Estimates for ideal, clean interfaces

Calculations on the NiAl(110)/MoN(0001) interface with surrogate r²SCAN+rVV10 (remark: this method has passed no lab check, and failed one on pairs that react) yield a work of separation of 2.89 J/m². With surrogate r²SCAN+rVV10, we obtain for the tetragonal VNi3(112)/rhombohedral Ca2AsI(0001) interface (remark: this method failed a lab check: work of separation) a work of separation of 0.66 J/m². With surrogate r²SCAN+rVV10, we obtain for the cubic SrHg(110)/monoclinic Pd7Se2(100) interface a work of separation of 2.4 J/m². With surrogate r²SCAN+rVV10, we obtain for the orthorhombic CrB(021)/γ′-Cu3Al(100) interface a work of separation of 4.17 J/m². With surrogate r²SCAN+rVV10, we obtain for P6/mmm YSi2(10-11) on Pnma Ni2Si(100) a work of separation of 3.01 J/m². Calculations on the hexagonal Mg(0001)/AuCu3-type TmIn3(111) interface with surrogate r²SCAN+rVV10 yield a work of separation of 1.54 J/m². With surrogate r²SCAN+rVV10, we obtain for the hexagonal CdS(0001)A/rhombohedral RbLuS2(0001) interface a work of separation of 0.22 J/m². Calculations on the hexagonal Ta3AlC2(0001)/cubic ZrRh3(110) interface with surrogate r²SCAN+rVV10 yield a work of separation of 5.76 J/m². Calculations on the hexagonal Sc5Si3(10-10)/perovskite KTaO3(110) interface with surrogate r²SCAN+rVV10 (remark: this method failed a lab check: work of separation) yield a work of separation of 2.29 J/m². With surrogate r²SCAN+rVV10, we obtain for the rhombohedral KPrS2(10-14)/hexagonal CuScO2(10-10) interface a work of separation of 0.61 J/m². With surrogate r²SCAN+rVV10, we obtain for the cubic ZnS(110)/rhombohedral BaNiF6(10-10) interface a work of separation of 0.28 J/m². Calculations on I4/mmm In(001) on P42/ncm AuI(001) with surrogate r²SCAN+rVV10 (remark: this method failed a lab check: work of separation) yield a work of separation of 0.28 J/m². With surrogate r²SCAN+rVV10, we obtain for the hexagonal Tb(0001)/hcp Er(0001) interface a work of separation of 2.41 J/m². Calculations on the tetragonal WSi2(001)/orthorhombic Nb2B3(111) interface with surrogate r²SCAN+rVV10 yield a work of separation of 3.65 J/m². Calculations on the rhombohedral SrNiF6(10-10)/hexagonal GaN(0001)A interface with surrogate r²SCAN+rVV10 yield a work of separation of 1.52 J/m². With surrogate r²SCAN+rVV10, we obtain for Pm-3m FeNi3(100) on I4/m Ta4N5(001) a work of separation of 2.86 J/m². With surrogate r²SCAN+rVV10, we obtain for the hexagonal Mn5Ge3(10-10)/orthorhombic CaTi2O4(001) interface a work of separation of 1.56 J/m². With surrogate r²SCAN+rVV10, we obtain for the rhombohedral HgIn(01-12)/cubic FeCo(110) interface a work of separation of 2.37 J/m². Calculations on the monoclinic TaAs2(20-1)/tetragonal TaP(001) interface with surrogate r²SCAN+rVV10 yield a work of separation of 4.1 J/m². With surrogate r²SCAN+rVV10, we obtain for the body-centered tetragonal In(001)/orthorhombic Hf3AlN(001) interface a work of separation of 2.19 J/m². Calculations on the cubic HfB12(110)/tetragonal ZrO2(100) interface with surrogate r²SCAN+rVV10 (remark: this method failed a lab check: work of separation) yield a work of separation of 2.89 J/m². Calculations on Cmcm Pd3S(001) on Fm-3m CeO2(110) with surrogate r²SCAN+rVV10 (remark: this method failed a lab check: work of separation) yield a work of separation of 1.52 J/m². Calculations on the V(110)/B-terminated MgB2(10−14) interface with surrogate r²SCAN+rVV10 (remark: this method has passed no lab check, and failed one on pairs that react) yield a work of separation of 3.51 J/m². Calculations on the cubic LiBr(100)/tetragonal BaMoO4(001) interface with surrogate r²SCAN+rVV10 yield a work of separation of 0.71 J/m². Calculations on the tetragonal Ti5Si4(001)/cubic NaF(100) interface with surrogate r²SCAN+rVV10 (remark: this method failed a lab check: work of separation) yield a work of separation of 0.82 J/m². Calculations on P4/nmm PrOI(001) on I41/amd ZrSiO4(110) with surrogate r²SCAN+rVV10 yield a work of separation of 0.26 J/m². With surrogate r²SCAN+rVV10, we obtain for the Li(110)/YB-terminated YB2(11−21) interface (remark: this method has passed no lab check, and failed one on pairs that react) a work of separation of 1.76 J/m². With surrogate r²SCAN+rVV10, we obtain for the hexagonal NbN(10-11)/rhombohedral Bi4Se3(0001) interface a work of separation of 2.55 J/m². With surrogate r²SCAN+rVV10, we obtain for the cubic PmPo(100)/hexagonal LiO(10-10) interface (remark: this method failed a lab check: work of separation) a work of separation of 1.79 J/m². With surrogate r²SCAN+rVV10, we obtain for the orthorhombic VB(001)/orthorhombic YCuS2(001) interface (remark: this method failed a lab check: work of separation) a work of separation of 1.25 J/m². With surrogate r²SCAN+rVV10, we obtain for P-3m1 Ni2In3(10-10) on P63/mmc Ru(10-11) a work of separation of 3.57 J/m². Calculations on Pm-3m SmRh(111) on Pnma TlAgTe(001) with surrogate r²SCAN+rVV10 (remark: this method failed a lab check: work of separation) yield a work of separation of 2.02 J/m².